Estimated by a model fitted to DFT

1. P63/mmc PtSn(10-11) on Fm-3m TaN(100): ML-predicted r2SCAN+rVV10 work of separation 2.12 J/m²